Calculated results with some random noise added

Si, Ge–Li defect pair (Ge_Si–Li_i) by approximate HSE06 hybrid DFT → pair binding energy (neutral defects, energy released on pairing) 0.47 eV
ferroelectric orthorhombic HfO2, Sc–Ti defect pair (Sc_Hf–Ti_Hf) by approximate HSE06 hybrid DFT (remark: some electrons of Sc_Hf–Ti_Hf(-6) may be the host's own; Sc_Hf–Ti_Hf(-6) may not be converged) → pair binding energy ((Sc_Hf-Ti_Hf)^6- formed from Sc_Hf^- + Ti_Hf^2- + 3 e⁻, energy released on pairing) -0.38 eV
4H-SiC, Ga–F defect pair (Ga_Si–F_i) by approximate HSE06 hybrid DFT → pair binding energy ((Ga_Si-F_i)^2- formed from Ga_Si^- + F_i^-, energy released on pairing) -0.31 eV